Surrogate-model predictions for possibly hypothetical materials.

Q: What does ML-r2SCAN, quasi-harmonic to first order give for Sr4B6O13 in P42/mmc?
A: The mean linear thermal expansion at 300 K by r2SCAN is 7.0 10⁻⁶/K.

Q: What does ML-r2SCAN with HSE06's shift give for Si₀.₆₈Zr₀.₃₂O₀.₅₆₃N₀.₉₅₈ glass (remark: a learned potential made the glass; this method failed a lab check)?
A: The predicted Tauc gap is 3.56 eV.

Task: estimate the ML-r2SCAN result for a neutral Na vacancy in NaLa2B2 in I4/mmm (Na-rich).
Answer: defect formation energy 0.60 eV

Task: estimate the ML-HSE06 result for Rb4Sb2S5 in Cm.
Answer: electronic permittivity 3.86

Q: What does ML-r2SCAN give for monoclinic Hf₂Ti₄Mo₃N₁₂ in P2/c (remark: without LO-TO splitting)?
A: The top optical phonon is 756 cm⁻¹.

Q: What does ML-r2SCAN give for SiO₂/HfO₂ (amorphous, oxide dipole layer with Ag/Zr = 75/25) (remark: a learned potential made the glass; this method failed a lab check; the HfO2 is largely crystalline)?
A: The threshold shift is -0.843 V.

Q: What does ML-r2SCAN+rVV10 give for cubic LaB₆(111)/tetragonal FePd(001) (remark: this method failed a lab check)?
A: The work of separation is 2.97 J/m².

Task: estimate the ML-r2SCAN result for CdSe(0001) with a VPt overlayer.
Answer: interface energy 0.94 J/m²

Q: What does ML-r2SCAN+rVV10 with HSE06 band edges give for a hexagonal AuSn(101̄0)/SrHfN₂(101̄4) (R3̄m) stack, fit 2 (remark: this method failed a lab check)?
A: The electron barrier is 0.07 eV.

Task: estimate the ML-HSE06 result for monoclinic Sr₄Mg₄O₁₁ in Pm.
Answer: predicted band gap 4.20 eV

Task: estimate the ML-HSE06 result for Ge₅₄Si₁₄Te₂₃S₉ glass (remark: a learned potential made the glass).
Answer: predicted gap without tail states 1.48 eV

Q: What does ML-r2SCAN give for rhombohedral SrMg₆O(PO₄)₄ in R3̄m?
A: The mean electron mass is 0.50 electron masses.